Properties predicted by machine learning (not simulated directly)

Compound	Symmetry	Functional	Result
Zn6B5Te4Rh15	R-3m	ML-r2SCAN	plasma frequency 2.79 eV
WRu3Si2	P-3m1	ML-r2SCAN	plasma frequency 2.92 eV
Zn4Fe2Cu6NiSb5	Pmmn	ML-r2SCAN	plasma frequency 2.75 eV
Sr2Mg8Sc2In6Rh	P4/mmm	ML-r2SCAN	plasma frequency 3.54 eV
CoVTe2	P2_1/c	ML-r2SCAN+rVV10, from the Fermi surface	mean plasma frequency 0.78 eV
Hf12Mo8Ir12Rh13	Pmm2	ML-r2SCAN	plasma frequency 3.48 eV
MgCu4AgPd16	C2/m	ML-r2SCAN	plasma frequency 4.30 eV
Ca4La4Te4PdPt3	R-3m	ML-r2SCAN+rVV10	plasma frequency 2.07 eV